All results below come from a machine-learned surrogate that estimates what the named method would give; none is a calculation or measurement. Some random noise has been added.

With exchange and correlation described by ML-predicted r2SCAN+rVV10, the relaxed work of separation (cost per unit area of detaching the film, with the impurity on the more favourable face) for the Rh(111)/TiO2(101) (rutile structure) interface after the addition of 2/3 ML of S (remark: this method failed a lab check: a work of adhesion's change between two substrates) is 0.50 J/m².
Density functional theory with ML-predicted r2SCAN puts the relaxed interfacial work of separation for an interface holding an amount of O equivalent to 0.92 ML between In(101) and tetragonal zirconia-type HfO2(101) (remark: not checked against measurements) at 0.9 J/m2.
Here the relaxed work of separation (impurity left on the energetically preferred surface) for CuAu(101)/Si-ended X1 oxyorthosilicate-type La2SiO5(010) with a sheet density of 8.1e14 Cr atoms per cm² between film and substrate (remark: not checked against measurements) is given by ML-predicted r2SCAN as about 1.2 J/m².
For a system consisting of an interface holding 1.0e15 S atoms per square centimetre between Li(110) and B-ended aluminium diboride-type TiB2(0001) (remark: not checked against measurements), the ML-predicted r2SCAN work of separation is 0.78 J/m2.
Based on ML-predicted r2SCAN, the relaxed work of adhesion for an interface holding O at a coverage of 0.73 ML between Ir(111) and baddeleyite-type HfO2(111) (remark: not checked against measurements) is estimated at 0.3 J/m2.
